Estimates for ideal, clean interfaces

Task: estimate the surrogate r²SCAN+rVV10 result for a tetragonal Cr₅B₃ (101)/tetragonal Mo₂B (001) junction.
Answer: work of separation (WoS) 6.2 J m-2

Q: What does surrogate r²SCAN+rVV10 give for a cubic SnTe (100)/cubic BaSnO₃ (110) junction?
A: The work of separation (WoS) is 0.9 J m-2.

Task: estimate the surrogate r²SCAN+rVV10 result for a hexagonal Os (10-10)/monoclinic Al₂O₃ (100) junction (remark: this method failed a lab check: work of separation).
Answer: work of separation (WoS) 1.1 J m-2

Task: estimate the surrogate r²SCAN+rVV10 result for Cmcm SrSn(111) on I4/mmm TaNi2(112).
Answer: work of separation (WoS) 2.3 J m-2

Task: estimate the surrogate r²SCAN+rVV10 result for a monoclinic MoO₂ (10-1)/rhombohedral Ti₂O₃ (01-12) junction.
Answer: work of separation (WoS) 2.7 J m-2

Task: estimate the surrogate r²SCAN+rVV10 result for an orthorhombic RuB₂ (001)/tetragonal Nb₅Si₃ (110) junction.
Answer: work of separation (WoS) 4.5 J m-2

Task: estimate the surrogate r²SCAN+rVV10 result for P63/mmc Mo2GaC(0001) on I4/mcm Ta2Si(101).
Answer: work of separation (WoS) 4.9 J m-2

Task: estimate the surrogate r²SCAN+rVV10 result for a cubic Li₂Se (110)/orthorhombic Si₂CN₄ (100) junction.
Answer: work of separation (WoS) 0.8 J m-2

Task: estimate the surrogate r²SCAN+rVV10 result for an orthorhombic IrSi (011)/tetragonal Co₂B (110) junction.
Answer: work of separation (WoS) 4.3 J m-2

Q: What does surrogate r²SCAN+rVV10 give for a cubic Mg₂Ge (110)/tetragonal RbN₃ (001) junction?
A: The work of separation (WoS) is 0.7 J m-2.

Task: estimate the surrogate r²SCAN+rVV10 result for Ag (111)/C40-structured NbSi₂ (11−21) (remark: this method has passed no lab check, and failed one on pairs that react).
Answer: interfacial cleavage energy 2.2 J m-2

Task: estimate the surrogate r²SCAN+rVV10 result for a cubic Ag₂O (110)/cubic HgF₂ (110) junction.
Answer: work of separation (WoS) 1.1 J m-2